| formula | functional | remark | elastic modulus (E) [GPa] |
|---|---|---|---|
| amorphous hafnium germanium oxide (Hf0.62Ge0.38O2) | ML-r²SCAN+rVV10 | a learned potential made the glass | 113 |
| a-Zn-Ge-O-N (cation ratio Zn:Ge = 98:2, N/(N+O) = 0.55) | ML-r²SCAN+rVV10 | a learned potential made the glass | 90 |
| amorphous Mg85Sr15 oxynitride with 62% N | ML-r²SCAN+rVV10 | a learned potential made the glass | 92 |
| amorphous Zr72Au21P7 | ML-r2SCAN meta-GGA | a learned potential made the glass; the modulus is about 15% above a fully relaxed glass's | 83 |
| amorphous Zn45Si38Sn10W7 oxide | ML-r²SCAN+rVV10 | a learned potential made the glass | 77 |
| a-In–Si–Se (47 at.% In, 13 at.% Si and 40 at.% Se) | ML-r²SCAN+rVV10 | a learned potential made the glass | 35.7 |
| a-In–As–Te (7 at.% In, 25 at.% As and 68 at.% Te) | ML-r²SCAN+rVV10 | a learned potential made the glass | 20.5 |
| amorphous Hf63Al20Sr17 oxide | ML-r²SCAN+rVV10 | a learned potential made the glass | 123 |
| amorphous Co25Pt57B18 | ML-r2SCAN meta-GGA | a learned potential made the glass; the modulus is about 15% above a fully relaxed glass's | 119 |
| amorphous Al49B39Si12 oxynitride with 50% N | ML-r²SCAN+rVV10 | a learned potential made the glass | 153 |
| a-AlZrHfTiOx (Al:Zr:Hf:Ti = 38:36:21:5) | ML-r²SCAN+rVV10 | a learned potential made the glass | 144 |
| amorphous indium magnesium aluminum oxide (Mg/(In+Mg+Al) = 0.12, Al/(In+Mg+Al) = 0.04) | ML-r²SCAN+rVV10 | a learned potential made the glass | 112 |